Values estimated by a neural network for real and hypothetical materials (not first-principles results).

| Formula | Symmetry | Theory | Electronic contribution to the polarizability [Å³ per formula unit] |
|---|---|---|---|
| orthorhombic BaSr2MnSe4 | #63 | ML-DFT-HSE06 | 32.0 |
| Bi6SeO12 | R-3 | ML-DFT-HSE06 | 41.1 |
| tetragonal AgBGeTe4 | #82 | ML-r²SCAN and r²SCAN+rVV10 | 36.0 |
| orthorhombic Cs3Tm3Ga2S10 | #63 | ML-r²SCAN and r²SCAN+rVV10 | 58.8 |